Q: What does ML-HSE06 give for Ba2BeZn2Te2Se10O in P-1?
A: The predicted electronic band gap is 1.7 eV.